Surrogate-model predictions

formula	functional	remark	work of separation [J/m²]
orthorhombic GdAlO3(001)/orthorhombic BiGaO3(001) interface	surrogate r²SCAN+rVV10	-	1.73
hexagonal ZrTe(10-11)/hexagonal Nb3Te4(10-10) interface	surrogate r²SCAN+rVV10	-	1.65
tetragonal ThOS(001)/hexagonal CuScO2(11-20) interface	surrogate r²SCAN+rVV10	-	0.74
cubic Al(100)/tetragonal AlInAs2(001) [zincblende (100)] interface	surrogate r²SCAN+rVV10	this method failed a lab check: work of separation	1.16
Pnma CoB(001) on Pm-3m Sc3InN(100)	surrogate r²SCAN+rVV10	-	3.87
cubic Ta(111)/orthorhombic ZrPtGe(001) interface	surrogate r²SCAN+rVV10	-	4.73
cubic Ca(100)/cubic TbMg(100) interface	surrogate r²SCAN+rVV10	-	1.67
tetragonal ZrSiS(001)/orthorhombic Co2Si(100) interface	surrogate r²SCAN+rVV10	-	2.48
tetragonal Ti4O5(001)/cubic ScNi2(100) interface	surrogate r²SCAN+rVV10	-	2.96
cubic C(100)/tetragonal AgGaS2(101) interface	surrogate r²SCAN+rVV10	-	2.4
tetragonal Ti2N(210)/cubic TiRu(100) interface	surrogate r²SCAN+rVV10	-	4.79
hexagonal Co(10-11)/cubic GeTe(100) interface	surrogate r²SCAN+rVV10	this method failed a lab check: work of separation	2.21